Approximate values from a learned model for real and hypothetical materials (not calculations)

tetragonal Li3PdO3 (P4_2/mnm, #136) was studied in ML-r2SCAN, where its static dielectric constant equals 10.4.
NaAuHfO3 (P-1) was studied in ML-r2SCANh, where its static dielectric constant equals 11.3.
Within ML-r2SCAN and r2SCAN+rVV10, Sc(ClO3)3 (R-3) is found to have a static dielectric constant of 6.6.
Within ML-r2SCAN and r2SCAN+rVV10, orthorhombic CaInAlS4 (Cmcm, #63) is found to have a static dielectric constant of 9.2.
monoclinic LiSO3F (C2/m, #12) was studied in ML-r2SCAN and r2SCAN+rVV10, where its static dielectric constant equals 3.86.
cubic LaRh3Cr4O12 (Im-3, #204) was studied in ML-r2SCAN+U and HSE06, where its static dielectric constant equals 14.4.
tetragonal CuAlGeS4 (I-4, #82) was studied in ML-r2SCAN and r2SCAN+rVV10, where its static dielectric constant equals 8.3.
C16H11OCl (P1) was studied in ML-r2SCAN and r2SCAN+rVV10, where its static dielectric constant equals 3.83.
Within ML-PBE0, trigonal Ra2LuNbO6 (P-3m1, #164) is found to have a static dielectric constant of 43.5.
Within ML-r2SCAN, orthorhombic DyY5Cd2F22 (Amm2, #38) is found to have a static dielectric constant of 9.4.
Within ML-r2SCAN, rhombohedral Mg3BeO4 (R-3m, #166) is found to have a static dielectric constant of 11.0.
Sr5FeSi6O18 (P-1) was studied in ML-r2SCAN+U and HSE06, where its static dielectric constant equals 7.9.
monoclinic Gd2RuO6 (C2/c, #15) was studied in ML-r2SCANh, where its static dielectric constant equals 18.1.
Ca2BeP2 (Cmc21) was studied in ML-r2SCAN, where its static dielectric constant equals 14.9.
orthorhombic La4Mg7Nb4ZnN16 (Pmn2_1, #31) was studied in ML-r2SCAN, where its static dielectric constant equals 16.8.
tetragonal BaLa2CdS5 (I4/mcm, #140) was studied in ML-r2SCAN, where its static dielectric constant equals 23.5.
RaYb2AlInF14 (P21/m) was studied in ML-r2SCAN, where its static dielectric constant equals 9.4.
rhombohedral Mn3Ag12Pb12Se7S14 (R32, #155) was studied in ML-r2SCAN+rVV10, where its static dielectric constant equals 50.4.
monoclinic Cs5RbAgBi2Au4 (C2, #5) was studied in ML-r2SCAN and r2SCAN+rVV10, where its static dielectric constant equals 11.3.
orthorhombic YOCl (Pmmn, #59) was studied in ML-r2SCAN and r2SCAN+rVV10, where its static dielectric constant equals 8.5.
Within ML-r2SCAN+U and HSE06, monoclinic Li2Mn3As3P2F10 (Cm, #8) is found to have a static dielectric constant of 8.5.
Within ML-r2SCAN+U and HSE06, Cs2Co3SbF12 (Pc) is found to have a static dielectric constant of 8.5.
rhombohedral LiFeTe4O10 (R3, #146) was studied in ML-r2SCAN+U and HSE06, where its static dielectric constant equals 18.7.
Within ML-r2SCAN and r2SCAN+rVV10, rhombohedral KTbSe2 (R-3m, #166) is found to have a static dielectric constant of 11.4.